# Estimates from a network trained on simulations (not calculations)

[ML-HSE06 hybrid DFT] Li4GeO4 [Cmcm], N on O's site (remark: further charges may be stable): transition level ε(0/1-) measured from the VBM = 3.1 eV
[ML-r²SCAN with HSE06 band edges] Sr2In2O5 [#46], F_O (remark: further charges may be stable): transition level ε(0/1-) measured from the VBM = 2.4 eV
[ML-r²SCAN+rVV10 with HSE06 band edges] CdSnSb2 [I-42d], Ge on Sb's site (remark: further charges may be stable): transition level ε(0/1-) measured from the VBM = 0.0 eV
[ML-r²SCAN+rVV10 with HSE06 band edges] KAuSe [#63], H_i (remark: further charges may be stable): transition level ε(0/1-) measured from the VBM = 1.4 eV
[ML-r²SCAN with HSE06 band edges] SrSnO3 (strontium tin oxide) [#221], Zr_Sr (remark: further charges may be stable): transition level ε(0/1-) measured from the VBM = 3.5 eV
[ML-HSE06 hybrid DFT] SrBi2HClO5 [#62], Vac_H (remark: further charges may be stable): transition level ε(0/1-) measured from the VBM = 0.8 eV
[ML-r²SCAN+rVV10 with HSE06 band edges] Ca5Ti2As6 [#55], Ti_i (remark: further charges may be stable): transition level ε(0/1-) measured from the VBM = 0.9 eV
[ML-r²SCAN+rVV10 with HSE06 band edges] AgScS2 [P3m1], interstitial Cu (remark: further charges may be stable): transition level ε(0/1-) measured from the VBM = 2.3 eV
[ML-r²SCAN with HSE06 band edges] Y2O3 (yttrium sesquioxide) [#12], Y_O (remark: further charges may be stable): transition level ε(0/1-) measured from the VBM = 4.7 eV
[ML-HSE06 hybrid DFT] ZnCO3 (zinc(II) carbonate) [#167], N_O (remark: further charges may be stable): transition level ε(0/1-) measured from the VBM = 2.4 eV
[ML-r²SCAN+rVV10 with HSE06 band edges] Ge2TeSe [#6], N_Te (remark: further charges may be stable): transition level ε(0/1-) measured from the VBM = 0.0 eV
[ML-HSE06 hybrid DFT] YZn3N3 [P63/mmc], Mg on Y's site (remark: further charges may be stable): transition level ε(0/1-) measured from the VBM = 0.0 eV
[ML-HSE06 hybrid DFT] BaSr2F6 [I4/mmm], S on F's site (remark: further charges may be stable): transition level ε(0/1-) measured from the VBM = 4.8 eV
[ML-HSE06 hybrid DFT] InAl3N4 [#6], N_Al (remark: further charges may be stable): transition level ε(0/1-) measured from the VBM = 2.3 eV
[ML-r²SCAN with HSE06 band edges] CaGeO3 [P-1], O vacancy (remark: further charges may be stable): transition level ε(0/1-) measured from the VBM = 5.1 eV
[ML-r²SCAN with HSE06 band edges] AlTaO4 (aluminum orthotantalate) [#109], W_Ta (remark: further charges may be stable): transition level ε(0/1-) measured from the VBM = 4.2 eV